Surrogate-model predictions for real and hypothetical materials (not calculations).

Calculations on non-crystalline tantalum aluminum titanium oxide (Al/(Ta+Al+Ti) = 0.23, Ti/(Ta+Al+Ti) = 0.22) with ML-r2SCAN+rVV10 (remark: a learned potential made the glass) yield a Young's modulus of 103 GPa.